Crystal; Symmetry; Theory; Plasma frequency [eV]
Be2Ni2B2O; C2/m; ML-r2SCAN; 4.3